Estimates for ideal, clean interfaces

crystal & method & remark & result \\
\hline
Cmcm CaAg (001)/Fm-3m Pt (100) stack & surrogate r2SCAN+rVV10 & - & ideal work of separation (W$_{sep}$) 3.7 J/m² \\
F-43m ScNiBi (110)/Pnma LaYO$_3$ (001) stack & surrogate r2SCAN+rVV10 & - & ideal work of separation (W$_{sep}$) 2 J/m² \\
P4/mmm NbRu (110)/Pnma PdSi (101) stack & surrogate r2SCAN+rVV10 & - & ideal work of separation (W$_{sep}$) 3.8 J/m² \\
Pnma Cr$_3$C$_2$ (001)/I-4 Cu$_2$ZnSnS$_4$ (100) stack & surrogate r2SCAN+rVV10 & this method failed a lab check: work of separation & ideal work of separation (W$_{sep}$) 2.5 J/m² \\
Fd-3m C (110)/P6$_3$mc CdSe (11-20) stack & surrogate r2SCAN+rVV10 & - & ideal work of separation (W$_{sep}$) 1.2 J/m² \\
Pm-3m CsCl (100)/Fm-3m CaS (100) stack & surrogate r2SCAN+rVV10 & - & ideal work of separation (W$_{sep}$) 0.4 J/m² \\
P6$_3$/mmc Zr (0001)/Fm-3m YSe (100) stack & surrogate r2SCAN+rVV10 & - & ideal work of separation (W$_{sep}$) 1.9 J/m² \\
Fm-3m Pd (100)/C2/m TiO (20-1) stack & surrogate r2SCAN+rVV10 & - & ideal work of separation (W$_{sep}$) 3.7 J/m² \\
lithiophosphate-structured Li$_3$PO$_4$ (010)/Cu (111) interface & surrogate r2SCAN+rVV10 & this method failed a lab check: a work of adhesion's change between two substrates & separation work 0.6 J/m² \\
F-43m CuI(100) on F-43m InP(100) & surrogate r2SCAN+rVV10 & - & ideal work of separation (W$_{sep}$) 1.5 J/m² \\
Pa-3 PdAs2(111) on R-3m Sb2Te3(0001) & surrogate r2SCAN+rVV10 & this method failed a lab check: work of separation & ideal work of separation (W$_{sep}$) 0.9 J/m² \\
Fd-3m LaPt2(110) on Pnma Bi2S3(100) & surrogate r2SCAN+rVV10 & this method failed a lab check: work of separation & ideal work of separation (W$_{sep}$) 1.5 J/m² \\